Surrogate-model predictions

Crystal  Space group  Case  Theory  Result
α-quartz GeO2  P3121  S_O–Li_i center  estimated HSE06  E_b (positive means attraction) for S_O• + Li_i• ⇌ (S_O–Li_i)•• -0.57 eV
alpha-quartz SiO2  P3221  As on O's site next to Ga on Si's site  estimated HSE06  E_b (positive means attraction) for E_F at midgap 0.96 eV
4H-SiC  -  Sc_Si–Li_i center  ML-HSE06  E_b (positive means attraction) for E_F at the VBM 0.65 eV
bixbyite In2O3  Ia-3  La_In–F_i center  ML-estimated HSE06  E_b (positive means attraction) for E_F at the CBM 0.56 eV
rutile SnO2  P42/mnm  Al on Sn's site next to interstitial Ni  surrogate HSE06  E_b (positive means attraction) for neutral defects 2.81 eV
ZB GaAs  -  S_As–N_i center  ML-predicted HSE06  E_b (positive means attraction) for neutral defects 1.53 eV
corundum (Al2O3)  -  Li_Al–O_i center  estimated HSE06  E_b (positive means attraction) for Li_Al× + O_i• ⇌ (Li_Al–O_i)• 1.85 eV
beta-Si3N4  -  P_Si–Si_i center  ML-estimated HSE06  E_b (positive means attraction) for P_Si• + Si_i× ⇌ (P_Si–Si_i)• 1.9 eV
monoclinic HfO2  P21/c  In on Hf's site next to interstitial Ni  ML-predicted HSE06  E_b (positive means attraction) for neutral defects 3.32 eV
monoclinic ZrO2  -  Be_Zr–Ti_Zr center  ML-estimated HSE06  E_b (positive means attraction) for Be_Zr′′ + Ti_Zr× ⇌ (Be_Zr–Ti_Zr)′′ 0.29 eV
bixbyite Y2O3  -  C_Y–Mn_i center  estimated HSE06  E_b (positive means attraction) for C_Y′′′ + Mn_i′ ⇌ (C_Y–Mn_i)′′′′ 2.8 eV
zinc-blende ZnSe  -  S_Se–Mn_i center  surrogate HSE06  E_b (positive means attraction) for E_F at midgap 0.25 eV
wurtzite AlN  P63mc  S_N–Y_Al center  ML-predicted HSE06  E_b (positive means attraction) for neutral defects 0.17 eV
wurtzite GaN  P63mc  Ag_Ga–Fe_i center  estimated HSE06  E_b (positive means attraction) for E_F at midgap 2.02 eV
ZB InP  -  Ca_In–F_i center  surrogate HSE06  E_b (positive means attraction) for Ca_In′ + F_i′ ⇌ (Ca_In–F_i)′′ 0.04 eV
diamond cubic Si  Fd-3m  Bi_Si–Cu_i center  ML-estimated HSE06  E_b (positive means attraction) for Bi_Si• + Cu_i× ⇌ (Bi_Si–Cu_i)• 0.02 eV
diamond-cubic Ge  Fd-3m  Pt on Ge's site next to interstitial C  surrogate HSE06  E_b (positive means attraction) for Pt_Ge× + C_i× ⇌ (Pt_Ge–C_i)× 1.34 eV
zinc-blende GaSb  -  P_Sb–Mn_i center  ML-HSE06  E_b (positive means attraction) for P_Sb× + Mn_i× ⇌ (P_Sb–Mn_i)× 0.24 eV
C  Fd-3m  Cr_C–O_C center  estimated HSE06  E_b (positive means attraction) for neutral defects 4.43 eV
h-BN  P63/mmc  N_B–Zr_B center  estimated HSE06  E_b (positive means attraction) for neutral defects 1.82 eV
ordered Hf0.5Zr0.5O2  Pc  La_Zr–K_i center, ordered alloy structure  ML-HSE06  E_b (positive means attraction) for neutral defects 4.95 eV
ZnTe  F-43m  Nb on Zn's site next to P on Te's site  estimated HSE06  E_b (positive means attraction) for Nb_Zn′ + P_Te′ ⇌ (Nb_Zn–P_Te)′′ -0.21 eV
β-Ga2O3  C2/m  Cl on O's site next to interstitial Li  ML-predicted HSE06  E_b (positive means attraction) for E_F at midgap -0.35 eV
bromellite (BeO)  -  La_Be–Sc_Be center  ML-predicted HSE06  E_b (positive means attraction) for neutral defects 2.36 eV